| Crystal | Symmetry | Case | Method | Remark | Result |
|---|---|---|---|---|---|
| Pt(111) in contact with Na₂O(111) | - | - | ML-r²SCAN+rVV10 with HSE06 band edges | - | φ_Bn 2.7 eV |
| Li4CoO2AgSn4 | P21/m | - | ML-r²SCAN | - | B_0 55 GPa |
| MgSiAs₂ | I4̄2d, tetragonal | Pd at the As position (Pd_As), under the most favorable growth conditions for the defect | ML-r²SCAN with HSE06 band edges | further charges may be stable | ΔH_f (E_F = E_VBM + E_g/2) 2.5 eV |
| BiScO₃ | R3̄c, rhombohedral | O vacancy migration, ion charge: -2, path: the easiest | ML-r²SCAN on a learned potential's paths | - | migration energy ΔE_m 0.6 eV |